{"formula": "Zn₃SbAs₂P₃", "sg": "P-1, #2", "xc": "ML-r2SCAN", "maximum polar-mode LO frequency ωLO [cm^-1]": 400}
{"formula": "Cd11Ge2Te11", "sg": "Pmm2", "xc": "ML-r2SCAN+rVV10 and r2SCAN", "maximum polar-mode LO frequency ωLO [cm^-1]": 182}
{"formula": "CaFe₂Te₂Pd₂O₁₆", "sg": "C2/c, #15", "xc": "ML-r2SCAN+U and HSE06", "maximum polar-mode LO frequency ωLO [cm^-1]": 797}
{"formula": "AgRbGa₂Te₂Se₂", "sg": "C2, #5", "xc": "ML-r2SCAN+rVV10 and r2SCAN", "maximum polar-mode LO frequency ωLO [cm^-1]": 258}